Estimates for ideal, clean interfaces

With estimated r2SCAN+rVV10, we obtain for tetragonal Ti4O5(100) on top of hexagonal Zr5Si3(0001) a work per unit area to separate the interface into two free surfaces of 2.8 J/m².

Calculations on Pm-3m YPt3(110) on F-43m GaAs(100) with estimated r2SCAN+rVV10 (remark: this method failed a lab check: work of separation) yield a work per unit area to separate the interface into two free surfaces of 3 J/m².

Calculations on cubic LuPd(110) on top of hexagonal Ru(0001) with estimated r2SCAN+rVV10 yield a work per unit area to separate the interface into two free surfaces of 3.9 J/m².

Calculations on CsCl-type HoHg(110) on top of CsCl-type TmTl(111) with estimated r2SCAN+rVV10 yield a work per unit area to separate the interface into two free surfaces of 2 J/m².

With estimated r2SCAN+rVV10, we obtain for hexagonal NiAs(10-10) on top of hexagonal MoTe2(0001) (remark: this method failed a lab check: work of separation) a work per unit area to separate the interface into two free surfaces of 0.4 J/m².

With estimated r2SCAN+rVV10, we obtain for bcc Cr(100) on top of rhombohedral KNdTe2(10-11) (remark: this method failed a lab check: work of separation) a work per unit area to separate the interface into two free surfaces of 0.8 J/m².

Calculations on Pm-3m Ca3BiN(110) on Fm-3m BaSe(100) with estimated r2SCAN+rVV10 yield a work per unit area to separate the interface into two free surfaces of 0.5 J/m².

Calculations on orthorhombic Sr2Sn(100) on top of rhombohedral LiCoO2(0001) with estimated r2SCAN+rVV10 yield a work per unit area to separate the interface into two free surfaces of 1.7 J/m².

With estimated r2SCAN+rVV10, we obtain for CsCl-type TmTl(100) on top of tetragonal Ba2SnO4(001) (remark: this method failed a lab check: work of separation) a work per unit area to separate the interface into two free surfaces of 1.5 J/m².

With estimated r2SCAN+rVV10, we obtain for RuAl(110) on TiSi2(111) (C49 structure) (remark: this method has passed no lab check, and failed one on pairs that react) a reversible work per unit area to separate the interface into two free surfaces of 3.8 J/m².

Calculations on B2 TiRe(100) on top of cubic CuI(100) with estimated r2SCAN+rVV10 (remark: this method failed a lab check: work of separation) yield a work per unit area to separate the interface into two free surfaces of 1.8 J/m².

Calculations on Fm-3m Ni(110) on P-3m1 PtTe2(0001) with estimated r2SCAN+rVV10 yield a work per unit area to separate the interface into two free surfaces of 2.4 J/m².

With estimated r2SCAN+rVV10, we obtain for B2 YAg(110) on top of tetragonal Mo3B2(110) a work per unit area to separate the interface into two free surfaces of 3.9 J/m².

With estimated r2SCAN+rVV10, we obtain for hexagonal YCu5(10-10) on top of rock-salt KI(100) (remark: this method failed a lab check: work of separation) a work per unit area to separate the interface into two free surfaces of 0.5 J/m².

With estimated r2SCAN+rVV10, we obtain for fcc Al(111) on top of tetragonal FePd(101) a work per unit area to separate the interface into two free surfaces of 3.3 J/m².

Calculations on zinc-blende BeTe(111)A on top of β-YSF(0001) with estimated r2SCAN+rVV10 yield a work per unit area to separate the interface into two free surfaces of 1.6 J/m².

With estimated r2SCAN+rVV10, we obtain for rhombohedral BaSiF6(10-10) on top of tetragonal ZnP2(001) a work per unit area to separate the interface into two free surfaces of 0.4 J/m².

Calculations on L10 NbIr(100) on top of tetragonal PrOBr(001) with estimated r2SCAN+rVV10 (remark: this method failed a lab check: work of separation) yield a work per unit area to separate the interface into two free surfaces of 0.7 J/m².

Calculations on monoclinic TaTe2(20-1) on top of orthorhombic Ir2Si(001) with estimated r2SCAN+rVV10 yield a work per unit area to separate the interface into two free surfaces of 1.2 J/m².

With estimated r2SCAN+rVV10, we obtain for cubic LaMg2(110) on top of bcc Li(110) a work per unit area to separate the interface into two free surfaces of 1.3 J/m².

With estimated r2SCAN+rVV10, we obtain for P21/m MoTe2(001) on Pm-3m MgAu(110) a work per unit area to separate the interface into two free surfaces of 0.8 J/m².

With estimated r2SCAN+rVV10, we obtain for spinel Mg2GeO4(110) on top of orthorhombic Ag2SiO3(001) a work per unit area to separate the interface into two free surfaces of 1.3 J/m².

Calculations on rhombohedral NaNO3(10-11) on top of α-B6O(01-12) with estimated r2SCAN+rVV10 yield a work per unit area to separate the interface into two free surfaces of 1.3 J/m².

Calculations on P21212 Pd7Se4(010) on Pnma Ca2SiO4(100) with estimated r2SCAN+rVV10 (remark: this method failed a lab check: work of separation) yield a work per unit area to separate the interface into two free surfaces of 1.1 J/m².